Please note that all values here are machine-learned estimates of the indicated method's results, not actual calculations or measurements. Some random noise has been added.

Within the ML-r2SCAN approximation, the impurity-modified work of separation for NiAl(110) on rhombohedral oxyfluoride-type YOF(0001) with S at 0.62 monolayer coverage between them (remark: not checked against measurements) takes the value 0.1 J/m².
For interstitial H at the Zn (hcp)/Si(111) interface (remark: an idealized interface), we find the ML-r2SCAN segregation energy per atom (most stable interface position minus a position inside the semiconductor) to be about -1.1 eV.
In the ML-r2SCAN description of Ta-ended tungsten carbide-type TaN(0001) coated with Nb(110), with Al at 3.1 atoms per nm² at the boundary (remark: not checked against measurements), the interfacial work of separation is 3.8 J/m2.
Method: ML-r2SCAN+rVV10; property: separation energy per unit area (after relaxation, impurity kept on the side that minimizes the energy); structure: the Sb(0001)/B-ended ZrB2(0001) (aluminium diboride structure) interface after the addition of 8.7 atoms of Cl per square nanometre (remark: this method has passed no lab check, and failed one on pairs that react); value: 0.5 J/m2.
At the ML-r2SCAN level, the interfacial segregation energy for N on the Si sublattice located at the SiGe(110)/IrSi boundary (remark: an idealized interface) is -1.93 eV.
For the work of separation after relaxation for Ag(111) on Al-ended 211 MAX-type Ti2AlC(0001) with a sheet density of 7.8e14 Cl atoms per cm² trapped beneath the film (remark: this method has passed no lab check, and failed one on pairs that react), the ML-r2SCAN+rVV10 value is 0.6 J/m².
For Na at an interstitial site trapped by a vacancy with four C on neighbouring lattice sites in Si (Fd-3m) (remark: all defects neutral), the ML-HSE06 stepwise interstitial binding energy is 4.6 eV.
According to ML-HSE06, the defect binding energy (pair and separate parts all uncharged, positive means bound) for a pair of adjacent defects in monoclinic HfO2 comprising Na occupying one Hf site and one As atom in place of a host O atom equals 3.77 eV.
[ML-r2SCAN+rVV10] The work of adhesion (energy per area to part the interface into relaxed surfaces, leaving the impurity where the energy is lower) for an overlayer of NiAl(110) on Y-ended YB2(11-21) (aluminium diboride structure) with H at an areal density of 9.7 nm^-2 at the buried interface (remark: this method has passed no lab check, and failed one on pairs that react) is about 1.21 J/m².
Question: For the interface between W(110) and matlockite-type LaOBr(001) containing 10.5 Ti atoms per square nanometre (remark: not checked against measurements), what is the work of separation in ML-r2SCAN? Answer: about 0.88 J/m².
